Surrogate-model predictions for possibly hypothetical materials:

Formula	Space group	System	Theory	Remark	Result
CuMnAs(100)/InGaP2(100) [zincblende (110)]	-	-	ML-r²SCAN+rVV10 with HSE06 band edges	this method failed a lab check	Schottky barrier Φ_n 0.9 eV
ZnTe(100)/CuGaS2(110) interface	-	-	ML-r²SCAN+rVV10 with HSE06 band edges	-	barrier height for holes going from the film to the substrate 0.5 eV
YNb2O5N	P1	-	ML-GW (G0W0 from r²SCAN)	-	predicted bandgap energy 3.9 eV
Ag2Cr2SnO6	C2/m	-	ML-r²SCAN and HSE06	-	electronic part of the relative permittivity (ε_el) 4.4
Fm-3m NaF(100) on C2/c BiVO4(110)	-	-	ML-r²SCAN+rVV10	this method failed a lab check	work of separation 0.4 J/m^2
GaAsSb (Sb fraction 0.875)/InAsP (P fraction 0.375) interface on a (110) InAs substrate	-	-	ML-HSE06+SOC	this method failed a lab check	barrier height for electrons going from the first layer to the second layer -0.6 eV
Au2AgIn	Imma	-	ML-r2SCAN meta-GGA	-	shear modulus G 20 GPa
Ni3Sn4(20-1)/Ba3In2O6(001) stack	-	-	ML-r²SCAN+rVV10	this method failed a lab check	work of separation 1.0 J/m^2
K4EuGe2Se6(1 2 0)	C2	-	ML-r²SCAN+rVV10	-	ionisation energy 2.6 eV
NiSc7I12	R-3	(31-42) surface, from the bulk band edges	ML-r²SCAN+rVV10	-	ionisation energy 4.0 eV
AlGaAs (Al fraction 0.5)/InAlP (In fraction 0.125) interface on a (001) Al0.5Ga0.5As substrate	-	-	ML-HSE06+SOC	this method failed a lab check	barrier height for electrons going from the first layer to the second layer -0.6 eV
Ba2NF(0001)/Bi2Te2S(0001) interface	-	-	ML-r²SCAN+rVV10 with HSE06 band edges	-	barrier height for holes going from the film to the substrate 0.7 eV
CdNi2WO6	R3	-	ML-r²SCAN+U	without LO-TO splitting	highest phonon wavenumber at q = 0 (without LO–TO splitting) 815 1/cm
Ba0.5Pb0.5Hf0.25Ti0.75O3/Sr0.5Pb0.5HfO3 interface on a (001) KTa0.5Nb0.5O3 substrate	-	-	an ML model of a dielectric-dependent hybrid+SOC	this method failed a lab check	barrier height for holes going from the first layer to the second layer -0.2 eV
RhIn on GaN(000-1)	-	-	ML-r²SCAN with HSE06 band edges	this method failed a lab check	Schottky barrier Φ_n 2.0 eV
C4H4B2N20	P-1	-	ML-r²SCAN+rVV10	without LO-TO splitting	highest phonon wavenumber at q = 0 (without LO–TO splitting) 3220 1/cm
Bi2Cu2O5	R3m	-	ML-HSE06 hybrid DFT	-	predicted bandgap energy 2.0 eV
B6AsP5(0 2 1)	C222	from the bulk band edges	ML-r2SCAN meta-GGA	-	ionisation energy 5.4 eV
λ-SmBO3(0 1 1)	-	-	ML-r2SCAN meta-GGA	4f levels left out	ionisation energy 5.8 eV
Mn3V2Cr2Sn4O22	P63/m	-	ML-r²SCAN+U	-	shear modulus G 60 GPa
a-SiLaYON (28.5 at.% Si, 4.4 at.% La, 3.7 at.% Y, 52 at.% O and 11.4 at.% N)	-	-	ML-r2SCAN meta-GGA	a learned potential made the glass	DC dielectric constant 8
BAg4S8	C2221	-	ML-r2SCAN meta-GGA	without LO-TO splitting	highest phonon wavenumber at q = 0 (without LO–TO splitting) 678 1/cm
interface between Zr2Ag and AlGaN2(10-10)	-	-	ML-r2SCAN meta-GGA	-	interfacial energy -0.8 J/m^2
Ag7Ge	Fm-3m	-	ML-r2SCAN meta-GGA	-	predicted bandgap energy 0.0 eV
K3Mn2Cd2Ag3Cl16	P-4	-	ML-r²SCAN+rVV10	-	formation enthalpy -1.4 eV per atom
interface between Nb2Se3 and AlGaAs2(110)	-	-	ML-r2SCAN meta-GGA	-	interfacial energy 0.8 J/m^2
amorphous Te37Ti24La22Ga17 oxide	-	-	ML-r²SCAN+rVV10	a learned potential made the glass	Young's modulus (Y) 66 GPa
Ba4Pd3	R-3m	-	ML-r2SCAN meta-GGA	-	predicted bandgap energy 0.0 eV
Mg8RhIn5	I-4	-	ML-r2SCAN meta-GGA	-	predicted bandgap energy 0.0 eV
Li2MgGa4Te8	P63/mmc	-	ML-r2SCAN meta-GGA	-	predicted bandgap energy 0.5 eV
CuAl2(110)/Ag2ZnSiS4(010)	-	-	ML-r²SCAN+rVV10 with HSE06 band edges	this method failed a lab check	Schottky barrier Φ_n 1.2 eV
Na3MoO5(1 1 2)	P4/nmm	-	ML-r2SCAN meta-GGA	-	E_ad of O using r²SCAN 2.4 eV